Surrogate-model predictions

Calculations on the nearest-neighbour pair of the Be_i defect and the F_i defect in beta-SiC with ML-estimated HSE06 yield a binding energy (positive if they attract) (Be_i(+2) + F_i(-1) → Be_i–F_i(+1)) of 1.81 eV. Calculations on Sr occupying one Si site directly beside one H atom in an interstitial position in quartz (SiO2) (P3221) with ML-predicted HSE06 (remark: shallow levels aren't counted) yield a CBM-referenced depth of ε(-1/-3) of 0.26 eV. Calculations on La on the Ge sublattice paired with substitutional K on the Ge site at nearest-neighbour distance in diamond-cubic Ge with surrogate HSE06 yield a binding energy (positive if they attract) (K_Ge(0) + La_Ge(-1) → K_Ge–La_Ge(-1)) of 1.46 eV. With ML-estimated r2SCAN, we obtain for migration of interstitial B in GaSb (F-43m) (zinc-blende, charge 0) a migration energy of 0.79 eV. With ML-predicted HSE06, we obtain for a complex of an extra, interstitial iron atom and interstitial sodium in monoclinic HfO2 a E_B (neutral) of 0.55 eV. With ML-predicted HSE06, we obtain for substitutional Si on the Zr site directly beside one Na atom in place of a host Zr atom in HfZrO4 (Pc) (an ordered alloy) (remark: shallow levels aren't counted) a CBM-referenced depth of ε(0/-1) of 4.62 eV. With ML-HSE06, we obtain for Br_Si with a neighbouring V_Si [0] in Si (diamond-cubic) an energy barrier for diffusion (excluding formation) of 1.87 eV. Calculations on W substituting for Ge in the first coordination shell of substitutional Ga on the Ge site in rutile GeO2 with ML-predicted HSE06 (remark: shallow levels aren't counted) yield a +1/0 thermodynamic level below the CBM of 0.69 eV. Calculations on rhenium on the gallium site next to an O_i interstitial in β-Ga2O3 with ML-HSE06 (remark: shallow levels aren't counted) yield an energy of the +3/+2 transition above the valence band top of 0.97 eV. Calculations on As on the N site next to substitutional La on the Al sublattice in wurtzite AlN with ML-estimated HSE06 yield a complex binding energy, As_N(0) + La_Al(0) → As_N–La_Al(0) of -0.07 eV. Calculations on the Pt_C-Si_C pair in diamond (C) with surrogate HSE06 yield a binding energy (positive if they attract) (Pt_C(+1) + Si_C(0) → Pt_C–Si_C(+1)) of -0.12 eV. With ML-HSE06, we obtain for La on the Zr sublattice directly beside W substituting for Zr in monoclinic ZrO2 (P21/c) (remark: shallow levels aren't counted) a thermodynamic +1/0 level above the valence band of 3.17 eV. Calculations on the Ge_Ga-Hf_Ga complex in α-GaN with surrogate HSE06 yield a binding energy (positive if they attract) (between neutral defects) of -0.43 eV. With estimated HSE06, we obtain for the Ge_W-Mo_W complex in 2H-WS2 (P63/mmc) a binding energy (positive if they attract) (Ge_W(-1) + Mo_W(0) → Ge_W–Mo_W(-1)) of -0.15 eV. With surrogate HSE06, we obtain for the Na-on-Ga substitution with Se occupying one O site as its nearest neighbour in InGaZnO4 (P2/m) (an ordered alloy) (remark: shallow levels aren't counted) a transition level above valence band (0/-1) of 1.79 eV. With ML-predicted HSE06, we obtain for the nearest-neighbour pair of the Sc_Mo substitutional defect and Zr occupying one Mo site in bulk 2H-MoS2 (remark: shallow levels aren't counted) a thermodynamic -1/-2 level above the valence band of 0.22 eV. With ML-estimated r2SCAN, we obtain for Cl_i, q = -1 in Y2O3 (bixbyite) a diffusion barrier of 1.54 eV. With ML-HSE06, we obtain for a nearest-neighbor pair of Ta at a Si site and Al replacing a Si atom in β-Si3N4 (remark: shallow levels aren't counted) a -1/-2 level, VBM-referenced of 5.08 eV. With ML-estimated HSE06, we obtain for the Ag_Ga-Lu_Ga pair in zinc-blende GaAs (F-43m) an energy gain upon Ag_Ga(-1) + Lu_Ga(0) → Ag_Ga–Lu_Ga(-1) of 0.06 eV. With surrogate HSE06, we obtain for a vacancy left by a missing O atom directly beside one Cl atom in an interstitial position in bixbyite In2O3 (Ia-3) a binding energy in the neutral charge state of 0.61 eV. Calculations on Sn on Zr's site next to Ti on Si's site in zircon (ZrSiO4) with ML-HSE06 yield a binding energy for Sn_Zr(+1) + Ti_Si(0) → Sn_Zr–Ti_Si(+1) of 0.25 eV.